At the ML-r²SCAN+rVV10 level, Ti(0001)/HfC(110) (remark: this method failed a lab check) shows a work of separation (WoS) of 5.6 J m-2.
According to ML-r²SCAN+rVV10, Ba(110)/ZrSi(210) (remark: this method failed a lab check) has a work of separation (WoS) of 1.5 J m-2.
According to ML-r²SCAN+rVV10, Mg(0001)/AlN(101̄0) (remark: this method failed a lab check) has a work of separation (WoS) of 1.5 J m-2.
At the ML-r²SCAN+rVV10 level, Ca(001) on SrMoO4(112) (scheelite structure) (remark: this method failed a lab check) shows a work of separation (WoS) of 1.5 J m-2.
According to ML-r²SCAN+rVV10, Bi(0001)/N-ended Ta₂N(0001) (remark: this method failed a lab check) has a work of separation (WoS) of 0.5 J m-2.
At the ML-r²SCAN+rVV10 level, Pb(001)/YAlO₃(010) (remark: this method failed a lab check) shows a work of separation (WoS) of 1.1 J m-2.
According to ML-r²SCAN+rVV10, Ni(001)/OsO₂(110) (remark: this method failed a lab check) has a work of separation (WoS) of 2.9 J m-2.
At the ML-r²SCAN+rVV10 level, Al(001) on Al-ended Ti2AlN(0001) (211 MAX structure) (remark: this method failed a lab check) shows a work of separation (WoS) of 2.3 J m-2.
According to ML-r²SCAN+rVV10, Ti(0001) on Mo-ended MoB2(0001) (rhombohedral MoB2 structure) (remark: this method failed a lab check) has a work of separation (WoS) of 5.4 J m-2.
At the ML-r²SCAN+rVV10 level, Ru(0001)/GaN(112̄0) (remark: this method failed a lab check) shows a work of separation (WoS) of 2.5 J m-2.
At the ML-r²SCAN+rVV10 level, Sn(100)/Ni₂Si(101) (remark: this method failed a lab check) shows a work of separation (WoS) of 2.2 J m-2.
According to ML-r²SCAN+rVV10, Pt(111)/rock salt-structured TaN(110) (remark: this method failed a lab check) has a work of separation (WoS) of 4.8 J m-2.